Output of a DFT surrogate for possibly hypothetical materials (not calculations)

Ba3SrSi8O8N8 (P1)
functional: ML-HSE06 hybrid DFT
high-frequency dielectric constant: 3.32

Cu₂GaAlSe₄ (P222₁), neutral Se vacancy defect (VSe), Se-rich regime
functional: ML-r2SCAN meta-GGA
formation energy: 2.96 eV